Task: estimate the ML-r²SCAN result for the (101) surface of CsHf2N3 [I4/mmm, tetragonal].
Answer: ionization potential (IP) 2.64 eV